# ML estimates for known or invented materials (not calculations)

* PrLi2PuO2S2 (P4mm, no. 99): ML-DFT-r2SCAN electron effective mass m* 8.0 mₑ
* Pt3In/ZnTe(001) interface: ML-DFT-r2SCAN interface energy per unit area 0.68 J m⁻²